| Formula | Space group | System | Method | Result |
|---|---|---|---|---|
| monoclinic Zr2Zn3Si2 | C2/m, #12 | - | ML-r²SCAN | Im ε_inter at ħω = 1.5 eV 23.9 |
| rhombohedral Mg3Al10Fe2Ni8 | R3m, #160 | - | ML-r²SCAN | r.m.s. Fermi speed 2.99 ×10⁵ m/s |
| tetragonal Rb3SrCl5 | I4/mcm, #140 | - | ML-r²SCAN+rVV10 shifted to the HSE06 gap | RI (long-wavelength limit) 1.60 |
| monoclinic Y3RhZn3Si2 | C2/m, #12 | - | ML-r²SCAN | ε_2 at 633 nm 16.7 |
| Al0.875In0.125As/GaSb0.75P0.25 heterojunction, (001) orientation, at the in-plane lattice constant of GaAs | - | - | ML-HSE06 + SOC | estimated bandgap of In0.125Al0.875As 1.86 eV |
| trigonal NaLaP2S6 | P-31c, #163 | - | ML-r²SCAN | effective mass of electrons along the crystallographic c axis 11.0 m₀ |
| hexagonal ordered W0.25Mo0.75Te0.5Se1.5 | P-6m2, #187 | evaluated at temperature T = 300 K | ML-r²SCAN+rVV10 | coherences' conductivity κ_C as a percentage of total lattice thermal conductivity 0.1 |
| tetragonal LiAgGa2Te4 | I-4, #82 | - | ML-r²SCAN+rVV10 | hole DOS mass m_dh 0.85 m₀ |